Cr$_2$GeS$_4$ [Pnma], pair of Ge_Cr and Cr_Ge antisite defects, charge: 0 | ML-r2SCAN meta-GGA | swap energy ΔE$_{swap}$ for two nearby atoms: 1.75 eV
S$_3$Sr [Aea2], (100) slab, from the bulk band edges | ML-HSE06 hybrid DFT | ionisation energy: 4.87 eV
Cd$_8$Nb$_5$O$_{28}$Ru$_3$ [Fdd2] | ML-r2SCAN meta-GGA | electron band mass: 4.7 mₑ
BeO(11-20) on top of BaSnO$_3$(100) | ML-r²SCAN+rVV10 with HSE06 band edges | hole barrier from the film into the substrate: -0.56 eV
MnZn3Cu6Si2Te9S3 [P21], (100) surface, from the bulk band edges | ML-HSE06 hybrid DFT | ionisation energy: 5.30 eV
amorphous Ni78C17B5 | ML-r2SCAN meta-GGA (remark: a learned potential made the glass; the modulus is about 15% above a fully relaxed glass's) | modulus of elasticity in tension: 130 GPa
CCaO$_3$ [P-1], (001) slab | ML-r2SCAN meta-GGA | ionisation energy: 6.49 eV
hexagonal GaN(10-10)/Ru$_5$Si$_3$(100) junction | ML-r²SCAN+rVV10 (remark: this method failed a lab check) | separation work: 2.94 J/m^2
F$_5$KORb$_2$Zr [I4mm], Sr incorporated on the Rb sublattice ($\mathrm{Sr_{Rb}}$) | ML-r²SCAN with HSE06 band edges (remark: further charges may be stable) | (0/−) thermodynamic transition level above the valence band edge: 6.31 eV
monolayer SnSe on Co(10-10) | ML-r²SCAN+rVV10 | rigid work of separation: 2.59 J/m^2
amorphous Si45B42Mg13 oxide | ML-r²SCAN+rVV10 (remark: a learned potential made the glass) | mass density: 2.17 g/cm3
glassy AsSeS (atomic ratio As:Se:S = 23:40:37) | ML-r²SCAN+D3 (remark: a learned potential made the glass) | formation energy per atom: 0.03 eV atom⁻¹
amorphous Ge25Ga16As15Se44 | ML-r²SCAN with HSE06's shift (remark: a learned potential made the glass; this method failed a lab check) | estimated Tauc gap energy E$_T$: 1.04 eV
FeO$_4$V [P-1] | ML-r2SCAN meta-GGA (remark: without LO-TO splitting) | highest optical phonon frequency at Γ: 941 cm^-1
NiWO$_4$(120)/SrS(100) junction | ML-r²SCAN+rVV10 (remark: this method failed a lab check) | separation work: 0.76 J/m^2
Ba$_3$CaIr$_2$O$_9$ [C2/c], neutral missing Ba atom ($\mathrm{V_{Ba}}$), Ba-rich | ML-r2SCAN meta-GGA | formation energy E$_f$: 7.14 eV